Calculated results with some random noise added

When a substitutional N impurity at the O site next to a substitutional F impurity at the O site in baddeleyite-type HfO2 is calculated with approximate hybrid DFT (HSE06) (remark: F_O–N_O(+6) may not be converged), the transition level below conduction band (+6/+5) is 5.72 eV.